Formula  Space group  Functional  Remark  Highest-frequency Γ mode without LO–TO splitting [cm-1]
CaMg3GeN4  Cm  ML-r²SCANh  without LO-TO splitting  773
La4CuGe8  Pmm2  ML-r²SCAN  without LO-TO splitting  236
CaHfN2  P4_12_12  ML-r²SCAN  without LO-TO splitting  764
PdTa3S6  P6_3/mcm  ML-r²SCAN  without LO-TO splitting  397
Ca4YO4N  I4/m  ML-r²SCAN  without LO-TO splitting  495
KTi2FeRuO8  C2/c  ML-r²SCAN+U  without LO-TO splitting  796
K6Y4Sn6O21  Cm  ML-r²SCANh  without LO-TO splitting  699
Ba3Nb4O13  C2/c  ML-r²SCANh  without LO-TO splitting  885
Th2N2Se  I4/mmm  ML-r²SCAN  without LO-TO splitting  545
Ag8H2ClF10  C2/m  ML-r²SCAN  without LO-TO splitting  2141
Cs2Ag2PuTe4  C2/m  ML-r²SCAN+rVV10  without LO-TO splitting  166
Cs3NaCo2O8  P-3m1  ML-r²SCAN  without LO-TO splitting  902